- rhombohedral B6P(0001)/hexagonal SnSe2(0001): ML-r²SCAN+rVV10 with HSE06 band edges Ev(B6P) - Ev(SnSe2) -1.1 eV
- tetragonal Si3Ge(110) [diamond structure (100)]/rhombohedral LaAlO3(01-12): ML-r²SCAN+rVV10 with HSE06 band edges Ev(Si3Ge) - Ev(LaAlO3) 3.1 eV
- Ia-3 Ho2O3(110) on F-43m AlP(110): ML-r²SCAN+rVV10 with HSE06 band edges (remark: 4f levels left out) Ev(Ho2O3) - Ev(AlP) -2.6 eV
- tetragonal SrHCl(001)/orthorhombic ScAlN2(100) [wurtzite (11-20)]: ML-r²SCAN+rVV10 with HSE06 band edges Ev(SrHCl) - Ev(ScAlN2) -1.8 eV
- rock-salt LiF(100)/tetragonal InGaSb2(001) [zincblende (100)], fit 2: ML-r²SCAN+rVV10 with HSE06 band edges Ev(LiF) - Ev(InGaSb2) -6.0 eV
- P-3m1 Pr2O2S(0001) on R-3m SnSb2Te4(0001): ML-r²SCAN+rVV10 with HSE06 band edges (remark: 4f levels left out) Ev(Pr2O2S) - Ev(SnSb2Te4) -1.0 eV
- cubic AlAs(110)/rhombohedral RbLaO2(0001), fit 2: ML-r²SCAN+rVV10 with HSE06 band edges Ev(AlAs) - Ev(RbLaO2) -0.9 eV
- rock-salt NaI(110)/orthorhombic AlInN2(100) [wurtzite (11-20)]: ML-r²SCAN+rVV10 with HSE06 band edges Ev(NaI) - Ev(AlInN2) -0.7 eV